Estimated by a model fitted to DFT

formula  theory  remark  work of separation W_sep [J/m^2]
Fd-3m LaRh2(100) on P4/mmm CoPt(101)  ML-predicted r2SCAN+rVV10  -  3.22
P6₃/mmc NiSb (101̄1) on top of R3̄ Ba₂BiSbO₆ (011̄2)  ML-predicted r2SCAN+rVV10  this method failed a lab check: work of separation  1.09
Fm-3m ScB12(100) on Cmce Bi2TeO6(010)  ML-predicted r2SCAN+rVV10  this method failed a lab check: work of separation  2.79
Pnma NiGe (001) on top of R3m InSe (0001)  ML-predicted r2SCAN+rVV10  this method failed a lab check: work of separation  0.37
Im3̄m W (111) on top of F4̄3m GaSb (111)B  ML-predicted r2SCAN+rVV10  this method failed a lab check: work of separation  3.44
Pm-3m PrB6(111) on P-31c Ti6O(0001)  ML-predicted r2SCAN+rVV10  -  3.78
Pm3̄m NdZn (100) on top of I4/mmm BaO₂ (001)  ML-predicted r2SCAN+rVV10  this method failed a lab check: work of separation  5.34
I4₁/amd WB (001) on top of P4₂/nmc ZrO₂ (001)  ML-predicted r2SCAN+rVV10  this method failed a lab check: work of separation  1.65